Machine-learning estimates for real and hypothetical materials (not calculations):

Formula  Method  Remark  ΔE<sub>v</sub> (first layer relative to the second layer) [eV]
Si0.375Ge0.625/GaAs on Al0.9375Ga0.0625As(001)  ML-HSE06+SOC  this method failed a lab check  0.31
Al0.4375Ga0.5625As0.4375P0.5625/Ga0.625Al0.375As0.125P0.875 on Ge(110)  ML-HSE06+SOC  this method failed a lab check  0.07
InAsP (50% P)/AlAsSb (6.25% Sb) on InP(001)  ML-HSE06+SOC  this method failed a lab check  0.16
Al0.1875Ga0.8125N/Mg0.25Cd0.0625Zn0.6875O on GaN(0001)  ML-HSE06+SOC  this method failed a lab check  -0.03
InGaAs (25% In)/Ga on Ge(110)  ML-HSE06+SOC  this method failed a lab check  0.02
InAsP (50% P)/In<sub>0.0625</sub>Al<sub>0.9375</sub>As<sub>0.0625</sub>P<sub>0.9375</sub> on GaAs(001)  ML-HSE06+SOC  this method failed a lab check  0.87
MgS0.5625Te0.4375/In0.1875Al0.8125As on In0.375Al0.625As(001)  ML-HSE06+SOC  this method failed a lab check  -0.58
AlAs0.1875P0.8125/Al0.4375Ga0.5625As on ZnSe(001)  ML-HSE06+SOC  this method failed a lab check  -0.61
Hg<sub>0.375</sub>Zn<sub>0.0625</sub>Cd<sub>0.5625</sub>Se/InAs on GaSb(001)  ML-HSE06+SOC  this method failed a lab check  -0.47
InAs/ZnMgSe (56.25% Zn) on GaSb(001)  ML-HSE06+SOC  this method failed a lab check  0.99
In<sub>0.5</sub>Al<sub>0.375</sub>Ga<sub>0.125</sub>As/ZnCdSe (62.5% Zn) on In<sub>0.375</sub>Al<sub>0.625</sub>As(110)  ML-HSE06+SOC  this method failed a lab check  0.77
In0.25Al0.75N/In0.1875Al0.25Ga0.5625N on GaN(10−10)  ML-HSE06+SOC  this method failed a lab check  -0.24
ZnSTe (56.25% Te)/HgZnS (31.25% Hg) on Zn<sub>0.5</sub>Mg<sub>0.5</sub>Se(110)  ML-HSE06+SOC  this method failed a lab check  0.68
AlAs0.3125P0.6875/ZnS0.3125Se0.5Te0.1875 on GaAs(001)  ML-HSE06+SOC  this method failed a lab check  -0.01
SiGe (12.5% Ge)/SiGe (62.5% Ge) on Si<sub>0.93</sub>Ge<sub>0.07</sub>(110)  ML-HSE06+SOC  this method failed a lab check  -0.54
In0.0625Al0.9375As0.5625Sb0.4375/InAs0.5625P0.4375 on GaAs(110)  ML-HSE06+SOC  this method failed a lab check  0.08
AlN/In0.125Al0.4375Ga0.4375N on GaN(0001)  ML-HSE06+SOC  this method failed a lab check  -0.38
AlGaSb (31.25% Al)/InAlAs (56.25% In) on InAs<sub>0.4375</sub>P<sub>0.5625</sub>(110)  ML-HSE06+SOC  this method failed a lab check  0.89
Al<sub>0.375</sub>Ga<sub>0.625</sub>P<sub>0.125</sub>Sb<sub>0.875</sub>/Hg<sub>0.25</sub>Zn<sub>0.25</sub>Cd<sub>0.0625</sub>Mg<sub>0.4375</sub>Se on In<sub>0.625</sub>Al<sub>0.375</sub>As(001)  ML-HSE06+SOC  this method failed a lab check  1.51
SiGe (25% Ge)/SiSn (9.375% Sn) on GaAs(001)  ML-HSE06+SOC  this method failed a lab check  0.01
Si0.46875Ge0.53125/Si0.6875Ge0.1875Sn0.125 on Si0.59Ge0.41(001)  ML-HSE06+SOC  this method failed a lab check  -0.10
InAlP (50% In)/In<sub>0.5</sub>Al<sub>0.5</sub>As<sub>0.375</sub>P<sub>0.625</sub> on ZnSe<sub>0.9375</sub>Te<sub>0.0625</sub>(110)  ML-HSE06+SOC  this method failed a lab check  -0.30
GaAs/In<sub>0.875</sub>Al<sub>0.125</sub>As<sub>0.6875</sub>P<sub>0.3125</sub> on GaAs(110)  ML-HSE06+SOC  this method failed a lab check  -0.15
GaAsP (37.5% P)/In<sub>0.3125</sub>Al<sub>0.6875</sub>As<sub>0.1875</sub>P<sub>0.8125</sub> on In<sub>0.125</sub>Al<sub>0.875</sub>As(001)  ML-HSE06+SOC  this method failed a lab check  0.61